Estimated by a model fitted to DFT

With ML-estimated r2SCAN+rVV10, we obtain for MgSb₂O₆ (100) on an OsSi (100) substrate a work of separation of 2.87 J/m².
With ML-estimated r2SCAN+rVV10, we obtain for MoN (112̄0) on a Ti₂O (101̄0) substrate a work of separation of 5.34 J/m².
With ML-estimated r2SCAN+rVV10, we obtain for KLuS₂ (101̄4) on a Rb₂O (110) substrate a work of separation of 0.76 J/m².
With ML-estimated r2SCAN+rVV10, we obtain for MoB (001) on a FePt (001) substrate a work of separation of 5.42 J/m².
With ML-estimated r2SCAN+rVV10, we obtain for P213 RhSi(100) on I41/amd Mg2NF(001) (remark: this method failed a lab check: work of separation) a work of separation of 1.23 J/m².
With ML-estimated r2SCAN+rVV10, we obtain for NbTe₂ (201̄) on an Au (111) substrate a work of separation of 0.93 J/m².
With ML-estimated r2SCAN+rVV10, we obtain for NdN (100) on a GeAsSe (001) substrate a work of separation of 0.7 J/m².
With ML-estimated r2SCAN+rVV10, we obtain for Ag (110) on an Ag₂GeS₃ (110) substrate (remark: this method failed a lab check: work of separation) a work of separation of 1.11 J/m².
With ML-estimated r2SCAN+rVV10, we obtain for Fm-3m DyH2(110) on I41/a CaZnF4(001) (remark: this method failed a lab check: work of separation) a work of separation of 1.18 J/m².
Calculations on AlB2-type YSi₂ (112̄0) on a Ba₂ZrS₄ (110) substrate with ML-estimated r2SCAN+rVV10 (remark: this method failed a lab check: work of separation) yield a work of separation of 0.71 J/m².
Calculations on Ca₂Nb₂O₇ (110) on a cubic CdSe (110) substrate with ML-estimated r2SCAN+rVV10 yield a work of separation of 0.34 J/m².
Calculations on Ho (0001) on a Ti₂AlC (0001) substrate with ML-estimated r2SCAN+rVV10 yield a work of separation of 3.15 J/m².